At the ML-r2SCAN+rVV10 with HSE06 band edges level, an As vacancy in Al₃Ca₃As₅ [R-3c] (remark: further charges may be stable) shows a trap level E_t − E_v (0/-1) of 1.38 eV.
At the ML-r2SCAN+rVV10 level, a Pd(100)/PrCd(100) stack (remark: this method failed a lab check) shows a work of separation (WoS) of 4.15 J m⁻².
According to ML-r2SCAN meta-GGA, a (10-10) slab of NiTi₂C [P6₃/mmc] has an E_surf of 1.93 J m⁻².
According to ML-r2SCAN meta-GGA, a-Al₂O₃ with a crystalline Zn metal gate, interfacial oxygen 7 nm⁻² (remark: a learned potential made the glass; this method failed a lab check) has a gate electrode EWF of 4.74 eV.
According to ML-r2SCAN+rVV10, Bi₂PbMg₂ [P-3m1] has an average electron effective mass of 0.121 m_0.
According to ML-r2SCAN+rVV10 with HSE06 band edges, Li₂Se(111) covered by Zr₅Al₃C(10-10), fit 2 (remark: this method failed a lab check) has an electron injection barrier of 1.20 eV.
According to ML-r2SCAN meta-GGA, a (01-18) slab of TbTlTe₂ [R-3m] has a r2SCAN E_ad(NH₃) of -0.96 eV.
According to an ML model of a dielectric-dependent hybrid + spin-orbit coupling, the interface of Sr₀.₅Pb₀.₅Zr₀.₇₅Ti₀.₂₅O₃ with BaₓPb₁₋ₓSnO₃ (x = 0.5) on LaSc₀.₂₅In₀.₇₅O₃(001) (remark: this method failed a lab check) has a conduction band lineup (second layer measured from the first layer) of -1.38 eV.